Predictions of a model fitted to DFT for known or invented materials.

amorphous Al52Si48 oxynitride with 27% N / ML-r2SCAN (remark: a learned potential made the glass) / formation energy -2.4 eV/atom
non-crystalline Ge₄₉Si₃₁Te₂₀ / ML-r2SCAN+D3 (remark: a learned potential made the glass) / formation energy 0.0 eV/atom